| Compound | Symmetry | Theory | Remark | Result |
|---|---|---|---|---|
| TaCrS4 | P2/m | ML-r²SCAN+rVV10 | - | electronic DOS at the Fermi energy 0.0662 per eV per atom |
| Y6Pt2Al | Immm | ML-r2SCAN meta-GGA | - | E_coh (SOC) 5.03 eV/atom |
| Sc5Ti2GeB2 | P4/mbm | ML-r2SCAN meta-GGA | - | ε_2 at 2 eV excluding the intraband (Drude) term 17.1 |
| Ba8AsP3Cl4 | R-3m | ML-r²SCAN+rVV10 | - | vibrational free energy at 600 K -218 meV per atom |
| MgLi2GeTe4 | I-42m | ML-r²SCAN and r²SCAN+rVV10 | - | refractive index 2.53 |
| SnSrLi2O4 | I-42m | ML-r²SCAN with spin–orbit coupling | - | SOC-corrected r2SCAN band gap 3.74 eV |
| NdYSe3 | Pnma | ML-r²SCAN+rVV10 | - | elastic stiffness C44 36.6 GPa |
| Hg3Co4InMnEr | I4/mmm | ML-r2SCAN meta-GGA | 4f moments left out | magnitude of the spin polarization at the Fermi level 1.2 % |